Surrogate-model predictions

Formula & Space group & System & Functional & Remark & Result \\
\hline
sapphire (aluminum(III) oxide) & - & Cuᵢ–S_O & ML-HSE06 & shallow levels aren't counted & charge-state transition level (+/-) referenced to the VBM 7.1 eV \\
o-hafnium(IV) oxide & #29 & Ta_Hf–Si_O & ML-predicted HSE06 & shallow levels aren't counted & charge-state transition level (5+/3+) referenced to the VBM 2.55 eV \\